Surrogate-model predictions

{"formula": "monoclinic hafnium dioxide", "case": "O-vacancy-assisted migration of O-site N, q=+1", "xc": "ML-predicted DFT-r2SCAN", "migration barrier [eV]": 2.25}
{"formula": "AlN (aluminum nitride)", "case": "interstitial As (Asᵢ) diffusion, q=+1", "xc": "surrogate DFT-r2SCAN", "migration barrier [eV]": 1.17}
{"formula": "monoclinic zirconium oxide", "case": "Zr-vacancy-assisted migration of Zr-site Al, q=-5", "xc": "surrogate DFT-HSE06", "migration barrier [eV]": 2.14}
{"formula": "ZnO (zinc(II) oxide)", "case": "interstitial Ru (Ruᵢ) diffusion, q=+1", "xc": "ML-DFT-r2SCAN", "migration barrier [eV]": 0.82}
{"formula": "GaP (gallium(III) phosphide)", "case": "P-vacancy-assisted migration of P-site C, q=-2", "xc": "surrogate DFT-r2SCAN", "migration barrier [eV]": 2.79}
{"formula": "zircon-type ZrSiO₄", "case": "O-vacancy-assisted migration of O-site N, q=+3", "xc": "surrogate DFT-r2SCAN", "migration barrier [eV]": 2.05}
{"formula": "α-quartz germanium oxide", "case": "O-vacancy-assisted migration of O-site N, q=+3", "xc": "ML-predicted DFT-r2SCAN", "migration barrier [eV]": 2.53}